# Properties predicted by machine learning for known or invented materials (not calculations)

ML-r2SCAN+rVV10 predicts that GdTlPo2 (R-3m) has an E_form of -1.0 eV/atom.
ML-r2SCAN+rVV10 gives the GaP (100) [F-43m]/Ta2Ni (110) [I4/mcm] interface (remark: this method failed a lab check) a work of separation W_sep of 4.3 J/m².
ML-hybrid DFT (HSE06) gives CoTiTe4 (#10) a predicted bandgap of 0.0 eV.
ML-r2SCAN with HSE06 band edges predicts that potassium at the barium position (K(Ba)) in barium carbonate (#62) (remark: further charges may be stable) has a trap level E_t − E_v (−1/0) of 1.5 eV.